Approximate values: calculated results with some random noise added.

Approximate r²SCAN+rVV10 with HSE06 band edges Schottky barrier to the valence band for the orthorhombic WP2(010)/rhombohedral AgScO2(01-12) interface (remark: this method failed a lab check: a barrier's change between two metals on one substrate): 1.9 eV.
Note that the approximate DFT-HSE06 binding energy E_b (positive = bound) for neutral pair from neutral constituents for the Be-vacancy pair (BeAl–VAl) in wurtzite AlN (remark: Be_Al–v_Al can rearrange into a lower defect; v_Al can rearrange into a lower defect) is 1.05 eV.
Based on approximate PBE0, the triple donor level (3+/2+) above E_v for Ge on La's site next to Zr on La's site in hexagonal La2O3 (P-3m1) (remark: the host may rearrange around Ge_La–Zr_La(+3)) is estimated at 0.50 eV.
Here the migration energy for two-dimensional diffusion in the (0 0 1) plane for Ga interstitial migration in wurtzite BeO (+1 charge state) is given by approximate DFT-HSE06 as about 1.38 eV.
Within approximate DFT-HSE06, the double donor level (2+/1+) above E_v for the Mg-H pair (Mg_Al–H_i) in rhombohedral LaAlO3 comes to about -0.6 eV.
